* sodium fluoride NaF3 (space group R-3, #148): ML-r2SCAN+U predicted energy band gap 2.9 eV
* K7In2Pd7S17 (space group I222): ML-DFT-r2SCAN me* 3 m_0
* Ta (110) in contact with MgO (110): ML-r2SCAN+rVV10 with HSE06 band edges Schottky barrier to the conduction band 2.4 eV
* intermetallic NbFeSn (101) (space group Pnma, #62): ML-DFT-r2SCAN surface formation energy 1.4 J m-2
* C14H14FN3Se2 (space group P21, #4): ML-r2SCAN+rVV10 me* 5 m_0
* Ca2SnTe3 (space group Immm), at 300 K: ML-DFT-r2SCAN lattice thermal conductivity κ_pure of isotopically pure material 2.7 W m-1 K-1
* intermetallic MoIr2Zn (space group P4/mmm, #123): ML-DFT-r2SCAN B0 271 GPa
* Rh2P (100)/BAs (110): ML-r2SCAN+rVV10 (remark: this method failed a lab check) work per unit area to separate the interface into two free surfaces 3.3 J m-2
* molybdenum sulfide MoS2 (space group P63/mmc, #194), F_S: ML-DD-RSH-CAM (remark: further charges may be stable) acceptor ionization energy (0/-1) 1.4 eV
* amorphous Sb20P14Sn5Te61: ML-r2SCAN+rVV10 (remark: a learned potential made the glass) density ρ 5.6 g/cm^3
* Ba0.5Pb0.5Hf0.5Ti0.5O3/PbZrxTi1−xO3 (x = 0.5) heterostructure, (001) orientation, at the in-plane lattice constant of KTaO3: an ML model of a dielectric-dependent hybrid+SOC (remark: this method failed a lab check) CBM of PbZr0.5Ti0.5O3 relative to Ba0.5Pb0.5Hf0.5Ti0.5O3 -0.1 eV
* PbHfO3/KTaxNb1−xO3 (x = 0.5) heterostructure, (001) orientation, at the in-plane lattice constant of SrTiO3: an ML model of a dielectric-dependent hybrid+SOC (remark: this method failed a lab check) CBM of KTa0.5Nb0.5O3 relative to PbHfO3 -0.7 eV
* intermetallic BaRh4Bi12 (space group Im-3, #204): ML-r2SCAN+rVV10 shear elastic modulus 37 GPa
* SnGe7Te8 (space group R3m, #160), Sb_Te: an ML model of the study of a defect (r2SCAN+rVV10, against HSE06's band edges) (remark: further charges may be stable) energy of formation of the defect with the Fermi energy at the gap centre, in the growth limit that favours it 0.2 eV
* Au (space group Fm-3m), dilute Zr solute: ML-DFT-r2SCAN solution energy referenced to the solute's elemental chemical potential -1.8 eV
* Sc4GeN3 (space group P63/mmc, #194), v_Ge^×, Ge-rich: ML-DFT-r2SCAN formation energy E_f 1.7 eV